Task: estimate the ML-r2SCAN result for a-Nb0.94Zr0.06OxNy (N/(N+O) = 0.33) (remark: a learned potential made the glass).
Answer: static dielectric constant 31

Task: estimate the ML-r2SCAN+rVV10 result for amorphous Si58Fe42 oxynitride with 19% N (remark: a learned potential made the glass).
Answer: formation energy -2.3 eV/atom

Q: What does ML-r2SCAN give for a dilute Mn dopant in Ru (P63/mmc, #194)?
A: The heat of solution from its element is 0.1 eV.

Task: estimate the ML-r2SCAN+rVV10 result for bilayer CrSiTe3 (remark: this method failed a lab check).
Answer: work of separation 0.27 J/m²

Q: What does ML-r2SCAN give for PdTiS (Pca21, #29) (remark: without LO-TO splitting)?
A: The highest zone-center phonon is 361 cm-1.

Q: What does ML-r2SCAN+rVV10 give for bilayer ZrTeS (remark: this method failed a lab check)?
A: The work of separation is 0.28 J/m².

Q: What does ML-r2SCAN give for Pr2Mn2O3S2 (I4/mmm, #139)?
A: The hole mass is 2.5 m_e.

Q: What does ML-r2SCAN+rVV10 with HSE06 band edges give for the AlF3(10−10)–Sb(0001) interface?
A: The electron barrier is 2.2 eV.

Q: What does ML-r2SCAN give for a Mn6Nb3Te8Mo3C4(1 0 1) slab (P4/mmm, #123)?
A: The surface energy is 0.6 J/m2.

Task: estimate the ML-r2SCAN+rVV10 result for a-As6Ge45In26Se23 (remark: a learned potential made the glass).
Answer: formation energy -0.1 eV/atom

Task: estimate the ML-r2SCAN result for BaPd2Ge2 (P4/nmm, #129).
Answer: plasma frequency 4.4 eV

Task: estimate the ML-r2SCAN result for PmP2O6Br (P43212, #96).
Answer: mean lattice thermal conductivity with one isotope of each element at 300 K by the Boltzmann equation in r2SCAN 1.5 W/(m K)

Q: What does ML-r2SCAN give for a-Si0.49Ga0.35Ta0.16O1.905 (remark: a learned potential made the glass)?
A: The predicted gap with tail states is 3.9 eV.

Task: estimate the ML-RPBE result for a Zr2Hf3Al(0001) slab (P63/mmc, #194).
Answer: adsorption energy of H by RPBE -1.0 eV

Q: What does ML-HSE06 give for a VCd21P7Se2I23(0 1 0) slab (Cmc21, #36) (from the bulk band edges)?
A: The ionization potential is 5.9 eV.

Task: estimate the ML-r2SCAN result for AlCd4InGaBiO10 (P21/m, #11).
Answer: hole mass 2.1 m_e